Neural-network predictions for real and hypothetical materials

With ML-r2SCAN+rVV10 with HSE06 band edges, we obtain for P42/mnm IrO2(100) on P4/nmm BaHI(001) (remark: this method failed a lab check) a Schottky barrier Φn of 2.61 eV.

Calculations on the (10-12) surface plane of Sr₂Pt₃Zn (P6₃/mmc) with ML-r2SCAN meta-GGA yield an E_vac − EF of 2.75 eV.

With ML-r2SCAN meta-GGA, we obtain for the (10-11) surface plane of Mo₄GaC₂ (P6₃/mmc) an E_vac − EF of 4.30 eV.

With ML-r2SCAN meta-GGA, we obtain for the (010) surface plane of La₂Pd₃As₅ (Ibam) an E_vac − EF of 4.19 eV.

With ML-r2SCAN meta-GGA, we obtain for a-SiO₂/a-HfO₂ (oxide layer: 50% Ba + 50% Nd) (remark: a learned potential made the glass; this method failed a lab check; the HfO2 is largely crystalline) a Vt shift of -1.039 V.

Calculations on the Sb₂Se₂O bilayer with ML-r2SCAN+rVV10 (remark: this method failed a lab check) yield a work of separation W_sep of 0.327 J m-2.

With ML-r2SCAN+rVV10, we obtain for the (210) surface plane of Cd₄BeTe₅ (I-4) an ionisation energy of 5.54 eV.

Calculations on TaAg₂Br₃Cl₈ (P1) with ML-r2SCAN+rVV10 yield an estimated band-gap energy of 0.95 eV.

Calculations on CuAlP₂S₆ (R3) with ML-r2SCAN and r2SCAN+rVV10 yield a static dielectric constant of 9.1.

With ML-RPBE, we obtain for the (0001) surface plane of Ag₃Te₄ (R-3m) an energy of adsorption of CO (GGA-RPBE) of 0.03 eV.

With ML-r2SCAN meta-GGA, we obtain for CsSb (cesium monoantimonide) (P2₁/c) a lattice contribution to the thermal conductivity at 300 K (directional average, single isotope per element, r2SCAN + BTE) of 0.34 W/(m·K).

With ML-r2SCAN+U+rVV10, we obtain for LiCaInBr₄ (P2₁/m) a hole effective mass mh* of 1.40 mₑ.

With ML-r2SCAN meta-GGA, we obtain for Li6CaCd3Sb2O12 (P2) a r2SCAN-calculated ε_inf of 3.71.

With ML-r2SCAN meta-GGA, we obtain for LaPdSb (F-43m) a lattice contribution to the thermal conductivity at 300 K (directional average, single isotope per element, r2SCAN + BTE) of 2.22 W/(m·K).

Calculations on a neutral La vacancy in LaRu2Zr2B (P4/mmm) (La-rich) with ML-r2SCAN meta-GGA yield an energy of formation of 3.01 eV.

With ML-r2SCAN meta-GGA, we obtain for amorphous Ni51Pt22B14P13 (remark: a learned potential made the glass) a formation energy per atom of -0.25 eV per atom.

With ML-r2SCAN meta-GGA, we obtain for a dilute V impurity in Sn (tin) (I4/mmm) an enthalpy of solution from the pure element of 0.80 eV.

With ML-r2SCAN meta-GGA, we obtain for La₆ZnCu₂₆Ag₉ (P2/m) an intrinsic resistivity at 300 K of 34.3 uOhm cm.

Calculations on a-SiO₂/a-HfO₂ (oxide layer: 50% Mo + 50% Yb) with ML-r2SCAN meta-GGA (remark: a learned potential made the glass; this method failed a lab check; the HfO2 is largely crystalline) yield a Vt shift of -0.122 V.

Calculations on a-Bi₂₇.₇Te₁₀.₂O₆₂ with ML-r2SCAN with HSE06's shift (remark: a learned potential made the glass; this method failed a lab check) yield an estimated optical band gap (Tauc) of 3.29 eV.

Calculations on SrLaScTe₄ (P2/m) with ML-r2SCAN and r2SCAN+rVV10 yield a static dielectric constant of 15.9.

With ML-r2SCAN meta-GGA, we obtain for Ag₂Zn₂WO₆ (C2/m) an electron effective mass of 0.75 mₑ.

Calculations on Li₂SnO₃ (lithium stannate) (Immm) with ML-r2SCAN meta-GGA yield a B0 of 108 GPa.

With ML-r2SCAN+rVV10, we obtain for the (10-11) surface plane of CaGe₂Sb₂ (R-3m) a surface energy of 0.64 J m-2.

With ML-r2SCAN on a learned potential's paths, we obtain for Lu vacancy migration in β-lutetium pyrosilicate (ion charge: 3, path: the easiest) an E_mig of 1.46 eV.

Calculations on Be₉Si₄Ni₉Ru₄ (P-1) with ML-r2SCAN meta-GGA yield an estimated band-gap energy of 0.00 eV.

With ML-r2SCAN meta-GGA, we obtain for MnCoRu (Ima2) an unscreened plasma frequency of 2.79 eV.

Calculations on the (011) surface of CaNbS3F (P-1) (from the bulk band edges) with ML-r2SCAN meta-GGA yield an ionisation energy of 6.60 eV.

With ML-r2SCAN+rVV10, we obtain for Sr₅Li₃Al₄In₃Se₁₃S₄ (P-1) a hole effective mass mh* of 2.35 mₑ.

With ML-r2SCAN+rVV10, we obtain for CaMg₂Se₃ (Immm) (absolute temperature 300 K) an isotope-pure lattice thermal conductivity (LTC) of 4.1 W/(m·K).

Calculations on Cs₂LiAu₃(CN)₆ (P6₃/mmc) with ML-r2SCAN meta-GGA yield a hole effective mass mh* of 1.41 mₑ.

Calculations on Sb(0001) on CaWO₄(112) with ML-r2SCAN+rVV10 (remark: this method failed a lab check) yield a W_sep of 0.31 J m-2.